| formula | symmetry | system | functional | remark | VBM depth below vacuum [eV] |
|---|---|---|---|---|---|
| orthorhombic LaTmSc2O6 (130) surface | Pmc21, no. 26 | - | ML-r2SCAN | 4f levels left out | 5.69 |
| orthorhombic Na2LuYTe4 (110) surface | Imma, no. 74 | - | ML-r2SCAN+rVV10 | - | 4.97 |
| triclinic Nd8Ir7RhO24 (02-3) surface | P-1, no. 2 | - | ML-r2SCAN+U | 4f levels left out | 4.64 |
| Rh24ZrPt5O48 | P2/m | (110) surface | ML-r2SCAN | - | 5.38 |
| rhombohedral HgMn4Br8 (0001) surface | R-3m, no. 166 | - | ML-r2SCAN+rVV10 | - | 5.95 |
| monoclinic ordered Na0.5Rb1.5Se (001) surface | C2/m, no. 12 | - | ML-r2SCAN | - | 2.98 |
| orthorhombic Cu2MgSiTe4 (010) surface | Pmn21, no. 31 | - | ML-r2SCAN | - | 4.93 |
| cubic Na3N (110) surface | Pm-3n, no. 223 | - | ML-r2SCAN | - | 2.21 |
| tetragonal Ba4As2Te (100) surface | I-42d, no. 122 | - | ML-r2SCAN+rVV10 | - | 3.53 |
| tetragonal NH4ReO4 (101) surface | I41/a, no. 88 | - | ML-r2SCAN+rVV10 | - | 7.50 |
| monoclinic CsAl6S2N5 (010) surface | Pm, no. 6 | - | ML-r2SCAN+rVV10 | - | 3.83 |
| tetragonal Sr3BP3 (110) surface | P4/mmm, no. 123 | - | ML-r2SCAN+rVV10 | - | 3.31 |
| monoclinic AsO2 (11-1) surface | P21/c, no. 14 | - | ML-r2SCAN+rVV10 | - | 7.41 |
| monoclinic Mo3H13C3NO3 (101) surface | P21, no. 4 | - | ML-r2SCAN | - | 3.95 |
| tetragonal K2YbMgBi2 (001) surface | P-4m2, no. 115 | - | ML-r2SCAN | - | 1.55 |
| tetragonal AgIn3Sb2Se2 (114) surface | P-4m2, no. 115 | - | ML-r2SCAN | - | 5.11 |